Neural-network predictions for known or invented materials

We ran an ML model of a dielectric-dependent hybrid + SOC on AgNbO3/SrxPb1−xSnO3 (x = 0.5), strained to SrTiO3 (001) (remark: this method failed a lab check) and found that its valence band lineup (AgNbO3 measured from Sr0.5Pb0.5SnO3) is 0.17 eV.
When the (100) surface of CoZn [P21/m] is calculated with ML-RPBE, the CH3 adsorption energy (RPBE) is 0.95 eV.
We ran ML-r2SCAN meta-GGA on Ta0.54Zr0.31Ca0.15O2.12 glass (remark: a learned potential made the glass) and found that its total dielectric constant (electronic + ionic) is 19.4.
When Li2TiSe3 [R-3, No. 148] is calculated with ML-HSE06 hybrid DFT, the high-frequency dielectric constant is 10.0.
When the (103) surface of CeCu2Ge2 [I4/mmm] is calculated with ML-r2SCAN meta-GGA, the r²SCAN adsorption energy of NH3 is -0.87 eV.
We ran ML-r2SCAN+rVV10 on KBa3Er2Nb2O12 [R-3m] and found that its bulk modulus B is 146 GPa.
When Tm2Zn2Si3O11 [P-1, No. 2] is calculated with ML-r2SCANh, the high-frequency dielectric constant is 3.07.
We ran ML-r2SCAN+rVV10 on the V(Te)⁰ defect in Ba2MgTe3 [Pnma, No. 62] (μ_Te at the Te-rich limit) and found that its defect formation enthalpy ΔHf is 3.83 eV.
We ran ML-DD-RSH-CAM on the O(i) defect in B-type Sm2O3 (remark: further charges may be stable; 4f levels left out) and found that its (+1/0) thermodynamic transition level above the valence band edge is 1.27 eV.
When R32 Ni3Se2(01-12) on P4/nmm LaSF(001), fit 2 is calculated with ML-r2SCAN+rVV10 with HSE06 band edges (remark: this method failed a lab check), the n-type Schottky barrier height is 0.12 eV.
When a (2-1-12)-oriented surface of Na8Ta9N18 [P-31m, No. 162] is calculated with ML-r2SCAN meta-GGA, the work function is 4.12 eV.
We ran ML-r2SCAN meta-GGA on CsFe4Te4 [C2/m, No. 12] and found that its shear modulus is 11.8 GPa.
When the (031) surface of Zr4TaSi4 [Pnma] is calculated with ML-r2SCAN meta-GGA, the work function is 3.99 eV.
When GaAs/In0.1875Al0.1875Ga0.625As, strained to GaAs (110) is calculated with ML-HSE06 + SOC (remark: this method failed a lab check), the valence band lineup (GaAs measured from In0.1875Al0.1875Ga0.625As) is 0.00 eV.
We ran ML-r2SCAN+rVV10 with HSE06 band edges on trigonal La2O3(01-11)/orthorhombic Ba3P4(100) and found that its valence band lineup (La2O3 measured from Ba3P4) is -2.71 eV.
When the V(O)⁰ defect in Zr2Re7O14 [Ama2, No. 40] (μ_O at the O-rich limit) is calculated with ML-r2SCAN meta-GGA, the defect formation enthalpy ΔHf is 4.28 eV.